Note: every value here is a machine-learned estimate of the named method's result; none was calculated or measured. Some random noise has been added.

We consider the Zr2Ag/Si(001) interface with an extra Sc atom between lattice sites (remark: an idealized interface), for which the estimated r2SCAN segregation energy (dopant energy at the best interface site minus that inside the semiconductor) is -2.12 eV.
The estimated HSE06 functional places the interstitial-to-cluster binding energy for a vacancy decorated with one C on adjacent substitutional sites in Ge with an interstitial S atom attached (remark: all defects neutral) at 3.9 eV.
When interstitial Hf at the boundary between Si(001) and a film of Ti3Sb (remark: an idealized interface) is treated with estimated r2SCAN, the dopant segregation energy is -2.48 eV.
The estimated HSE06 prediction for the complex binding energy (sum of the two neutral formation energies minus that of the neutral pair) of WSe2 (P63/mmc) containing Bi on the Se sublattice and N substituting for Se as nearest neighbours is 0.4 eV.
The estimated HSE06 prediction for the pair binding strength (energy by which the neutral pair lies below its separate neutral constituents) of SrTiO3 containing Ga substituting for Sr and interstitial O as nearest neighbours is 4.0 eV.
In the case of the nearest-neighbour pair of substitutional La on the Si site and the Na_Si substitutional defect in SiGe (F-43m), the defect-pair binding energy (all species neutral, positive for attraction) from estimated HSE06 is 1.8 eV.
